Learned estimates of DFT results for known or invented materials

| Formula | Space group | Theory | Splitting between the lowest CB and the next like-spin CB [eV] |
|---|---|---|---|
| Tl2LiVCl6 | C2/m | ML-r2SCAN+U+rVV10 | 1.2 |